Surrogate-model predictions

{"formula": "cubic Cu3TaSe4(110) covered by cubic TaC(100)", "xc": "estimated r2SCAN+rVV10", "remark": "this method failed a lab check: work of separation", "work of separation [J/m^2]": 1}
{"formula": "C2/m SrBi2O4(100) on I-43d Th3P4(110)", "xc": "estimated r2SCAN+rVV10", "work of separation [J/m^2]": 0.8}
{"formula": "Fd-3m Ca2Nb2O7(110) on P2/c ScNbO4(110)", "xc": "estimated r2SCAN+rVV10", "work of separation [J/m^2]": 1.1}
{"formula": "tetragonal Hf2Ge(112) covered by Cu3Au-type HfIr3(111)", "xc": "estimated r2SCAN+rVV10", "work of separation [J/m^2]": 4.7}
{"formula": "cubic HfO2(110) covered by tetragonal Nb5Se4(100)", "xc": "estimated r2SCAN+rVV10", "remark": "this method failed a lab check: work of separation", "work of separation [J/m^2]": 0.8}
{"formula": "orthorhombic Y4C5(110) covered by cubic LaCd(100)", "xc": "estimated r2SCAN+rVV10", "work of separation [J/m^2]": 1.8}
{"formula": "Cmce Ga(111) on F-43m LiAlGe(110)", "xc": "estimated r2SCAN+rVV10", "remark": "this method failed a lab check: work of separation", "work of separation [J/m^2]": 1.4}
{"formula": "hexagonal NbN(10-10) covered by cubic VN(100)", "xc": "estimated r2SCAN+rVV10", "work of separation [J/m^2]": 3.2}